Machine-learning estimates, not calculations

[surrogate r²SCAN+rVV10] trigonal Pr2O3 (01-11) deposited on fluorite CaF2 (111): interface separation energy = 1.08 J/m2
[surrogate r²SCAN+rVV10] cubic GaN (110) deposited on tetragonal Ca4As2O (101): interface separation energy = 1.36 J/m2
[surrogate r²SCAN+rVV10] Fm-3m Ni(100) on F-43m ZnTe(110) (remark: this method failed a lab check: work of separation): interface separation energy = 1.76 J/m2
[surrogate r²SCAN+rVV10] hexagonal Ho (10-10) deposited on hexagonal NbSe2 (0001): interface separation energy = 2.72 J/m2
[surrogate r²SCAN+rVV10] TaN (10-10) (P-6m2) deposited on hexagonal LaZn5 (10-10): interface separation energy = 2.19 J/m2
[surrogate r²SCAN+rVV10] film of Bi (0001) on Li2SiO3 (100) (remark: this method failed a lab check: a work of adhesion's change between two substrates): work of interfacial separation per unit area = 0.21 J/m2
[surrogate r²SCAN+rVV10] Pnnm CrB4(100) on Pm-3m NbIr3(100): interface separation energy = 5.67 J/m2
[surrogate r²SCAN+rVV10] fcc Ag (110) deposited on cubic Fe (111): interface separation energy = 2.52 J/m2